an ML model of a dielectric-dependent hybrid + SOC gives β-Al0.75In0.25GaO3/β-Al0.5In0.5GaO3 on β-Al0.25Ga1.75O3(−201) (remark: this method failed a lab check) a VBO (β-Al0.75In0.25GaO3 relative to β-Al0.5In0.5GaO3) of -0.37 eV. an ML model of a dielectric-dependent hybrid + SOC gives a β-Al0.75In0.25GaO3/β-AlGaO3 heterostructure, coherently strained to (001)-oriented β-AlGaO3 (remark: this method failed a lab check) a VBO (β-Al0.75In0.25GaO3 relative to β-AlGaO3) of 0.15 eV. an ML model of a dielectric-dependent hybrid + SOC gives a LaScO3/Y0.5Bi0.5ScO3 heterostructure, coherently strained to (001)-oriented BaSnO3 (remark: this method failed a lab check) a VBO (LaScO3 relative to Y0.5Bi0.5ScO3) of -0.74 eV. an ML model of a dielectric-dependent hybrid + SOC gives a β-Al0.25Ga1.75O3/β-Ga2O3 heterostructure, coherently strained to (001)-oriented β-Lu0.25Ga1.75O3 (remark: this method failed a lab check) a VBO (β-Al0.25Ga1.75O3 relative to β-Ga2O3) of 0.00 eV. an ML model of a dielectric-dependent hybrid + SOC gives a PbZr0.25Sn0.75O3/K0.5Ag0.5NbO3 heterostructure, coherently strained to (001)-oriented SrHf0.75Ti0.25O3 (remark: this method failed a lab check) a VBO (PbZr0.25Sn0.75O3 relative to K0.5Ag0.5NbO3) of 0.21 eV. an ML model of a dielectric-dependent hybrid + SOC predicts that KNbO3/CaHf0.25Sn0.75O3 on KTaO3(001) (remark: this method failed a lab check) has a VBO (KNbO3 relative to CaHf0.25Sn0.75O3) of 0.74 eV. an ML model of a dielectric-dependent hybrid + SOC gives a β-In0.5Ga1.5O3/β-AlIn0.25Ga0.75O3 heterostructure, coherently strained to (−201)-oriented β-Al1.25Ga0.75O3 (remark: this method failed a lab check) a VBO (β-In0.5Ga1.5O3 relative to β-AlIn0.25Ga0.75O3) of 0.40 eV. an ML model of a dielectric-dependent hybrid + SOC predicts that β-Al1.5Ga0.5O3/β-AlIn0.25Sc0.75O3 on β-Ga2O3(001) (remark: this method failed a lab check) has a VBO (β-Al1.5Ga0.5O3 relative to β-AlIn0.25Sc0.75O3) of -0.12 eV. an ML model of a dielectric-dependent hybrid + SOC predicts that β-Al1.5Ga0.5O3/β-AlGaO3 on β-Al1.25In0.25Ga0.5O3(010) (remark: this method failed a lab check) has a VBO (β-Al1.5Ga0.5O3 relative to β-AlGaO3) of -0.13 eV. an ML model of a dielectric-dependent hybrid + SOC predicts that an YScO3/Ba0.5Pb0.5TiO3 heterostructure, coherently strained to (001)-oriented CaHfO3 (remark: this method failed a lab check) has a VBO (YScO3 relative to Ba0.5Pb0.5TiO3) of -0.84 eV. an ML model of a dielectric-dependent hybrid + SOC predicts that a Ba0.5Pb0.5HfO3/Ba0.5Ca0.5HfO3 heterostructure, coherently strained to (001)-oriented KTa0.5Nb0.5O3 (remark: this method failed a lab check) has a VBO (Ba0.5Pb0.5HfO3 relative to Ba0.5Ca0.5HfO3) of 0.94 eV. an ML model of a dielectric-dependent hybrid + SOC predicts that a β-AlGaO3/β-Al0.5In0.25Ga1.25O3 heterostructure, coherently strained to (010)-oriented β-Ga2O3 (remark: this method failed a lab check) has a VBO (β-AlGaO3 relative to β-Al0.5In0.25Ga1.25O3) of -0.10 eV. an ML model of a dielectric-dependent hybrid + SOC predicts that a Ba0.5Sr0.5Sn0.5Ti0.5O3/PbSnO3 heterostructure, coherently strained to (001)-oriented SrZr0.5Ti0.5O3 (remark: this method failed a lab check) has a VBO (Ba0.5Sr0.5Sn0.5Ti0.5O3 relative to PbSnO3) of -0.82 eV. an ML model of a dielectric-dependent hybrid + SOC gives a KNb0.5Sb0.5O3/NaTaO3 heterostructure, coherently strained to (001)-oriented PrScO3 (remark: this method failed a lab check) a VBO (KNb0.5Sb0.5O3 relative to NaTaO3) of -0.16 eV. an ML model of a dielectric-dependent hybrid + SOC gives a β-AlIn0.25Ga0.75O3/β-Al0.25In0.5Ga1.25O3 heterostructure, coherently strained to (010)-oriented β-Ga2O3 (remark: this method failed a lab check) a VBO (β-AlIn0.25Ga0.75O3 relative to β-Al0.25In0.5Ga1.25O3) of -0.22 eV. an ML model of a dielectric-dependent hybrid + SOC predicts that an AgTaO3/PbHfS3 heterostructure, coherently strained to (001)-oriented KTaO3 (remark: this method failed a lab check) has a VBO (AgTaO3 relative to PbHfS3) of -0.10 eV. an ML model of a dielectric-dependent hybrid + SOC gives a β-Al0.5Ga1.5O3/β-Al1.25In0.25Ga0.5O3 heterostructure, coherently strained to (−201)-oriented β-Al0.75Ga1.25O3 (remark: this method failed a lab check) a VBO (β-Al0.5Ga1.5O3 relative to β-Al1.25In0.25Ga0.5O3) of 0.03 eV. an ML model of a dielectric-dependent hybrid + SOC gives a NaTaO3/La0.5Bi0.5AlO3 heterostructure, coherently strained to (001)-oriented NaTaO3 (remark: this method failed a lab check) a VBO (NaTaO3 relative to La0.5Bi0.5AlO3) of -0.49 eV. an ML model of a dielectric-dependent hybrid + SOC gives a Ba0.5Sr0.5TiO3/CaHfO3 heterostructure, coherently strained to (001)-oriented SrTiO3 (remark: this method failed a lab check) a VBO (Ba0.5Sr0.5TiO3 relative to CaHfO3) of 0.72 eV. an ML model of a dielectric-dependent hybrid + SOC predicts that a K0.5Na0.5Ta0.5Sb0.5O3/LaGa0.5In0.5O3 heterostructure, coherently strained to (001)-oriented Ba0.5Ca0.5SnO3 (remark: this method failed a lab check) has a VBO (K0.5Na0.5Ta0.5Sb0.5O3 relative to LaGa0.5In0.5O3) of -0.37 eV. an ML model of a dielectric-dependent hybrid + SOC gives a NaTaO3/KTaO3 heterostructure, coherently strained to (001)-oriented PrScO3 (remark: this method failed a lab check) a VBO (NaTaO3 relative to KTaO3) of 0.00 eV. an ML model of a dielectric-dependent hybrid + SOC predicts that a SrTi0.75Ge0.25O3/K0.5Na0.5SbO3 heterostructure, coherently strained to (001)-oriented KTaO3 (remark: this method failed a lab check) has a VBO (SrTi0.75Ge0.25O3 relative to K0.5Na0.5SbO3) of 0.67 eV. an ML model of a dielectric-dependent hybrid + SOC predicts that YAl0.25In0.75O3/PbTi0.5Ge0.5O3 on La0.5Bi0.5In0.5Y0.5O3(001) (remark: this method failed a lab check) has a VBO (YAl0.25In0.75O3 relative to PbTi0.5Ge0.5O3) of -0.81 eV. an ML model of a dielectric-dependent hybrid + SOC gives a CaHfO3/LaGaO3 heterostructure, coherently strained to (001)-oriented CaZrO3 (remark: this method failed a lab check) a VBO (CaHfO3 relative to LaGaO3) of -0.41 eV.